| compound | symmetry | system | method | remark | formation energy with Fermi level at valence band top (charge 0) [eV] |
|---|---|---|---|---|---|
| HgMn2PS4 | I-42m, #121 | point defect H(i), in the growth regime where the defect forms most readily | ML-r²SCAN with HSE06 band edges | further charges may be stable | 1.88 |
| ZnMg2P2 | P3m1, #156 | point defect Al(Zn), in the growth regime where the defect forms most readily | ML-r²SCAN with HSE06 band edges | further charges may be stable | 1.23 |
| scandium monoarsenide | P63mc, #186 | point defect As(Sc), in the growth regime where the defect forms most readily | ML-r²SCAN+rVV10 with HSE06 band edges | further charges may be stable | 1.81 |
| BeCdS2 | Pna21, #33 | point defect S(i), in the growth regime where the defect forms most readily | ML-r²SCAN with HSE06 band edges | further charges may be stable | 2.11 |
| Ag2SrSiSe4 | I-42m | Si on Sr's site, in the growth that favours it most | ML-r²SCAN+rVV10 with HSE06 band edges | further charges may be stable | 1.78 |
| BiMgSr2Sb | Cmc21, #36 | point defect Sn(Bi), in the growth regime where the defect forms most readily | ML-r²SCAN+rVV10 with HSE06 band edges | further charges may be stable | 0.83 |
| ordered Al0.5Ga0.5As | I-42d, #122 | point defect V(Ga), in the growth regime where the defect forms most readily | ML-r²SCAN with HSE06 band edges | further charges may be stable | 3.24 |
| zinc germanium diphosphide | I-42d, #122 | point defect Ge(P), in the growth regime where the defect forms most readily | ML-r²SCAN with HSE06 band edges | further charges may be stable | 1.06 |
| Li3NaSiO4 | I41/a, #88 | point defect Fe(Li), in the growth regime where the defect forms most readily | ML-r²SCAN with HSE06 band edges | further charges may be stable | 2.59 |
| BeZnSi2N4 | I-4, #82 | point defect Li(Zn), in the growth regime where the defect forms most readily | ML-r²SCAN with HSE06 band edges | further charges may be stable | 2.30 |
| RaBeSiO4 | Cm | Al on Si's site, in the growth that favours it most | ML-r²SCAN with HSE06 band edges | further charges may be stable | 1.55 |
| SnTe3O8 | Ia-3, #206 | point defect Sb(Sn), in the growth regime where the defect forms most readily | ML-r²SCAN with HSE06 band edges | further charges may be stable | 0.81 |
| ordered BaTe0.5Se2.5 | P-31m, #162 | point defect Br(Se), in the growth regime where the defect forms most readily | ML-r²SCAN+rVV10 with HSE06 band edges | further charges may be stable | 0.86 |
| MgSi4O9 | P321, #150 | point defect Si(i), in the growth regime where the defect forms most readily | ML-r²SCAN with HSE06 band edges | further charges may be stable | 6.32 |
| Sr3As2 | Ia-3 | interstitial As, in the growth that favours it most | ML-r²SCAN with HSE06 band edges | further charges may be stable | 1.69 |
| CuLaO2 | R-3m, #166 | point defect N(O), in the growth regime where the defect forms most readily | ML-r²SCAN with HSE06 band edges | further charges may be stable | 3.96 |
| Ag2GeSe2S | Cmc21 | S on Se's site, in the growth that favours it most | ML-r²SCAN+rVV10 with HSE06 band edges | further charges may be stable | -0.03 |
| ordered Sr0.5Ca1.5Ge | Pmc21, #26 | point defect Ba(Sr), in the growth regime where the defect forms most readily | ML-r²SCAN with HSE06 band edges | further charges may be stable | 0.05 |
| ordered Mg0.5Cd0.5Te | R32, #155 | point defect V(Te), in the growth regime where the defect forms most readily | ML-r²SCAN+rVV10 with HSE06 band edges | further charges may be stable | 1.94 |
| CdAg2GeTe3Se | Cm, #8 | point defect Cu(Cd), in the growth regime where the defect forms most readily | ML-r²SCAN+rVV10 with HSE06 band edges | further charges may be stable | 0.53 |
| yttrium vanadate | I41/amd, #141 | point defect H(i), in the growth regime where the defect forms most readily | ML-r²SCAN with HSE06 band edges | further charges may be stable | 1.43 |
| barium aluminum oxide | P63, #173 | point defect N(O), in the growth regime where the defect forms most readily | ML-r²SCAN with HSE06 band edges | further charges may be stable | 2.20 |
| monazite-type lanthanum orthovanadate | - | point defect N(O), in the growth regime where the defect forms most readily | ML-r²SCAN with HSE06 band edges | further charges may be stable | 2.84 |
| FeNiMg6O8 | I4/mmm, #139 | point defect Se(Ni), in the growth regime where the defect forms most readily | ML-r²SCAN+rVV10 with HSE06 band edges | further charges may be stable | 4.00 |